Surrogate-model predictions

formula	method	work of separation W_sep [J/m^2]
cubic PdCu₃(100) deposited on tetragonal TiAlN₂(001) [rock salt (100)]	ML-r²SCAN+rVV10	2.61
B2 NdZn(110) deposited on rutile-type RuO₂(100)	ML-r²SCAN+rVV10	4.15